ML-r2SCAN+rVV10 predicts that amorphous Si58Ca34Al8 oxynitride with 37% N (remark: a learned potential made the glass) has a per-atom formation energy of -2.44 eV atom⁻¹.

ML-r2SCAN with HSE06 band edges gives S on P's site in LiBeP (P4/nmm) (remark: further charges may be stable) a donor level (+/0) above E_v of 1.78 eV.

ML-r2SCAN+rVV10 gives Rb2MgSiS4 (Fddd) a m_e* of 0.46 m_e.

ML-r2SCAN with hybrid band edges predicts that GaN with an amorphous Si0.7Tm0.3O1.59N0.18 overlayer (remark: a learned potential made the glass; this method failed a lab check; 4f levels left out) has an electron barrier height of 3.12 eV.

ML-r²SCAN predicts that FrBaTeSe (R3m) has a r2SCAN electronic dielectric constant of 4.37.

ML-r²SCAN predicts that amorphous S77W18Ta5 oxide (remark: a learned potential made the glass) has an estimated E_g including tail states of 3.03 eV.

ML-r2SCAN+rVV10 gives BaCr2Se4(111) (Pmmn) an ionization energy of 4.57 eV.

ML-r2SCAN+rVV10 predicts that BiRhPtS3 (P212121) has a formation enthalpy of -0.51 eV atom⁻¹.

ML-r2SCAN+rVV10 predicts that FrSiS3 (Cc) has an effective mass of holes of 3.3 m_e.

ML-r2SCAN+rVV10 with HSE06 band edges gives a Ta2Se contact to 1L-BiOBr (remark: this method failed a lab check) a barrier height Φ_Bn of -0.41 eV.

ML-r²SCAN predicts that NaTa2N3(11-20) (R3m) has a surface energy of 1.48 J/m2.

ML-HSE06 with spin–orbit coupling gives GaAs/In0.6875Ga0.3125As0.75Sb0.25 grown on In0.048Ga0.952As(110) (remark: this method failed a lab check) a barrier height for holes going from GaAs to In0.6875Ga0.3125As0.75Sb0.25 of -0.67 eV.